Estimates for ideal, clean interfaces

With estimated r²SCAN+rVV10, we obtain for P213 PdGa (111) on a C2/m CuAl (001) substrate a work of separation per unit area of 3.04 J m-2.
With estimated r²SCAN+rVV10, we obtain for I4/mcm Nb5Si3 (100) on an I-42d CuBS2 (101) substrate (remark: this method failed a lab check: work of separation) a work of separation per unit area of 2.99 J m-2.
Calculations on Fm-3m TbN (100) on a P213 RuSi (100) substrate with estimated r²SCAN+rVV10 yield a work of separation per unit area of 2.75 J m-2.
With estimated r²SCAN+rVV10, we obtain for Pm-3m AuZn (100) on a Fd-3m Pd13Te3 (100) substrate a work of separation per unit area of 3.63 J m-2.
Calculations on Fm-3m NiSi2 (111) on a P3112 V6C5 (0001) substrate with estimated r²SCAN+rVV10 yield a work of separation per unit area of 3.27 J m-2.
With estimated r²SCAN+rVV10, we obtain for Pm-3m YbHg (100) on a Fm-3m ZrB12 (100) substrate a work of separation per unit area of 2.99 J m-2.
Calculations on Fm-3m CsH (110) on an I-42d CuGaSe2 (110) substrate with estimated r²SCAN+rVV10 yield a work of separation per unit area of 0.45 J m-2.
Calculations on Fm-3m Au (111) on an I4/mmm Pr2O2Te (103) substrate with estimated r²SCAN+rVV10 (remark: this method failed a lab check: work of separation) yield a work of separation per unit area of 1.14 J m-2.